Estimates for ideal, clean interfaces

crystal	method	remark	work of separation [J/m²]
film of NbB (111) (Cmcm) on CuBSe₂ (110) (I4̄2d)	surrogate r2SCAN+rVV10	this method failed a lab check: work of separation	2.06
Pnma TiB(101) on Cmc21 BaMgF4(010)	surrogate r2SCAN+rVV10	this method failed a lab check: work of separation	0.92
film of ZrSi₂ (021) (Cmcm) on Sb₂Te (0001) (P3̄m1)	surrogate r2SCAN+rVV10	-	0.87
film of VH₂ (111) (Fm3̄m) on Al (110) (Fm3̄m)	surrogate r2SCAN+rVV10	-	1.52
Imma BaAg2(121) on F-43m GaSb(100)	surrogate r2SCAN+rVV10	this method failed a lab check: work of separation	1.25
Ce (001) on TaN-terminated ε-Fe2N-structured Ta₂N (112̄1)	surrogate r2SCAN+rVV10	this method has passed no lab check, and failed one on pairs that react	2.91
film of Mg₂SiO₄ (100) (Pnma) on CdAs₂ (110) (I4₁22)	surrogate r2SCAN+rVV10	-	0.97
film of HfGe₂ (001) (Cmcm) on Bi₂Te₃ (0001) (R3̄m)	surrogate r2SCAN+rVV10	this method failed a lab check: work of separation	0.56